Predictions of a model fitted to DFT:

NbPt$_{5}$Zn (space group P4/mmm)
functional: ML-DFT-r2SCAN
estimated band gap E$_{g}$: 0.00 eV

YbCo$_{2}$Si$_{2}$ (space group I4/mmm)
functional: ML-DFT-r2SCAN
estimated band gap E$_{g}$: 0.00 eV

Pu$_{3}$O$_{4}$ (space group I$\bar{4}$3d)
functional: ML-DFT-r2SCAN
estimated band gap E$_{g}$: 0.00 eV

CeSnTe$_{2}$ (space group R$\bar{3}$m)
functional: ML-r2SCAN+rVV10
estimated band gap E$_{g}$: 0.13 eV